At the ML-r²SCAN+rVV10 level, Ge1 N2 Sb2 Y4 (Pm) shows a plasma frequency of 1.99 eV.

At the ML-r²SCAN+rVV10 level, Ac2 Nd1 Pr1 S8 (P-6m2) shows a formation energy of -2.11 eV/atom.

At the ML-r2SCAN level, Hf2RhNi (Amm2) shows a predicted band gap of 0.00 eV.

At the ML-r2SCAN level, ordered Ba0.25Ca1.75Zr3O8 (Cm) (calculated at 300 K) shows an isotopically pure lattice thermal conductivity of 3.05 W/(m K).

At the ML-r²SCAN+U level, Ir1 K1 O6 Sr1 W1 (F-43m) shows an electronic permittivity of 7.01.

According to ML-r²SCAN+rVV10, amorphous Si71Al29 oxynitride with 47% N (remark: a learned potential made the glass) has a Young's modulus of 168 GPa.

According to ML-r²SCAN+rVV10 with HSE06 band edges, a P-3m1 TiSe2(0001) contact to Pna2_1 MgGeN2(010), fit 2 (remark: this method failed a lab check) has an electron barrier of 2.79 eV.

At the ML-r²SCAN+U level, B1 Cu5 Fe1 O10 Pb1 (P1) shows a formation energy of -1.19 eV/atom.

According to ML-r²SCAN+rVV10, Fm-3m PbF2(110) on R-3m Ba2NF(10-14) (remark: this method failed a lab check) has a work of separation of 1.15 J/m².

At the ML-r²SCAN+rVV10 level, an I4/mmm Ba4Sb2O(101)/F-43m ZnSe(100) stack (remark: this method failed a lab check) shows a work of separation of 1.07 J/m².

At the ML-r2SCAN level, O4 Ra2 Si1 (C2/c) shows a hole mass of 5.9 m_e.

According to ML-r2SCAN, Hf2 K1 N3 (I23) has a shear modulus of 75 GPa.

At the ML-r2SCAN level, melt-quenched amorphous SiAlSrON (22.6 at.% Si, 9 at.% Al, 6 at.% Sr, 57.3 at.% O and 5 at.% N) (remark: a learned potential made the glass) shows a formation energy of -2.88 eV/atom.

According to ML-r²SCAN+rVV10 with HSE06 band edges, a ZrC(100) contact to monolayer TiS3 (remark: this method failed a lab check) has an electron barrier of 0.17 eV.

According to ML-r²SCAN+rVV10 with HSE06 band edges, V on Ca's site in CaScAgTe3 (P21/m) (remark: further charges may be stable) has a transition level above valence band (+1/0) of 0.01 eV.

According to ML-HSE06, Ag1 Ca1 La1 S2 Se1 (Pnma) has a predicted band gap of 2.34 eV.

According to ML-HSE06, the (001) surface of C10H16N6S (P-1) (from the bulk band edges) has an ionization energy of 5.80 eV.

At the ML-r2SCAN level, amorphous Si62Al38 oxynitride with 32% N (remark: a learned potential made the glass) shows a formation energy of -2.30 eV/atom.

According to ML-r²SCAN+U, ordered Ca3FeGaZr1.75Ti0.25SiO12 (P1) has a formation energy of -3.16 eV/atom.

At the ML-r2SCAN level, the O4 Sc1 V1(010) surface (Cm) (from the bulk band edges) shows an ionization energy of 7.82 eV.

According to ML-r²SCAN+U and HSE06, Fe2 O8 P2 Zn1 (P2_1/c) has a static dielectric constant of 7.8.

At the ML-r²SCAN+rVV10 level, a CoSi2(111) contact to monolayer ZrSe3 shows a unrelaxed work of separation of 0.87 J/m².

According to ML-r2SCAN, the (210) surface of HfRu3 (Pm-3m) has a work function of 4.25 eV.

According to ML-r2SCAN, the Fe impurity in Cu at T = 650 K has a free energy of segregation to grain boundaries of -0.14 eV.

According to ML-r²SCAN+rVV10, monolayer ZrSe3 on Td-MoTe2 has a unrelaxed work of separation of 0.31 J/m².

At the ML-r2SCAN level, La2 O9 Si3 (P6_3/m) shows an electronic permittivity of 2.98.

At the ML-r2SCAN level, the Au2 Ir4 Ni2 Si1(112) surface (I4/mmm) shows a work function of 5.12 eV.

According to ML-r²SCAN+rVV10, MgCd2Zn2Se5 (I-4m2) has a hole mass of 0.83 m_e.

At the ML model of a dielectric-dependent hybrid + SOC level, the PbSn0.5Ti0.5O3/BiLuO3 heterojunction on a (001) SrTiO3 substrate (remark: this method failed a lab check) shows a hole barrier from the first layer into the second of -0.37 eV.

At the ML-HSE06 level, a Ga_P center in ordered In0.5Al0.5P (R3m) (remark: further charges may be stable) shows a transition level above valence band (+1/0) of 0.54 eV.

At the ML-r2SCAN level, the Cu1 Li1 Se4 Y2(100) surface (Pna2_1) (from the bulk band edges) shows an ionization energy of 5.17 eV.

According to ML-r2SCAN, the olivine-type calcium thiosilicate(001) surface (from the bulk band edges) has an ionization energy of 6.19 eV.